crystal	space group	theory	static dielectric constant
Rb2CuAuH6	I4/mmm	ML-r2SCAN	8
monoclinic strontium selenite (SrSeO3)	P21/c, no. 14	ML-PBEsol	9
tetragonal ZnHfSb2O8	P-421m, no. 113	ML-HSE06	15
triclinic SrCd3SiP4	P1, no. 1	ML-r²SCANh	18
monoclinic BaZrP2	Cm, no. 8	ML-r2SCAN	37
rhombohedral NaNiTiNbO6	R3, no. 146	ML-HSE06	23
monoclinic Mg3ZrCd3Se8	Pm, no. 6	ML-r²SCAN and r²SCAN+rVV10	12
triclinic Nb11Tl3Bi2O34	P-1, no. 2	ML-r²SCAN and r²SCAN+rVV10	62
KNbO3	P21/c	ML-r2SCAN	16
orthorhombic strontium scandate (SrSc2O4)	Pna21, no. 33	ML-r2SCAN	20
Sr3Cd2Sn4As6P2	Cc	ML-r2SCAN	20
monoclinic Ba2ThZrO6	C2/m, no. 12	ML-r²SCAN+D4	37
Ca6Be3Si3I2Cl4	Cc	ML-r2SCAN	14
monoclinic Mg6V3AsO16	Cc, no. 9	ML-r²SCAN+rVV10	9
orthorhombic niobia (Nb2O5)	P21212, no. 18	ML-r2SCAN	38
triclinic C30H22F10N2O4	P-1, no. 2	ML-r2SCAN	3.8
orthorhombic BaS2O4F6	Cmc21, no. 36	ML-r²SCAN and r²SCAN+rVV10	4.5
rhombohedral Sc6AtO12	R-3, no. 148	ML-r2SCAN	25
monoclinic NaBaSbO3	P21/c, no. 14	ML-r²SCAN and r²SCAN+rVV10	11
rhombohedral Cu3GeSe3	R-3, no. 148	ML-r²SCANh	21
triclinic Li2MnFeAsPO8	P-1, no. 2	ML-r²SCAN+U and HSE06	11
hexagonal perovskite rubidium nickel trichloride	-	ML-r²SCAN+U and HSE06	7
Cs2SnF6	Fm-3m	ML-r²SCAN and r²SCAN+rVV10	5.0
Zn2HgSe3	Cc	ML-r²SCAN and r²SCAN+rVV10	13
CuRuF6	R-3	ML-r²SCAN+U and HSE06	5.9
Sr2SnS3F2	Pnma	ML-r2SCAN	10
tetragonal Sc2Th8O19	P-4m2, no. 115	ML-r2SCAN	27
Rb2PdCl4	P21/c	ML-r²SCAN+U+rVV10 and HSE06	5.0
orthorhombic nickel dibromide (NiBr2)	Ibam, no. 72	ML-r²SCAN+U+rVV10 and HSE06	5.0
Ba6Bi2Ga4O15	Cc	ML-r2SCAN	20
triclinic Ca6Nb2O11	P1, no. 1	ML-r2SCAN	17
monoclinic CuC4N2H4Br2	C2/m, no. 12	ML-r²SCAN+rVV10 and HSE06	5.1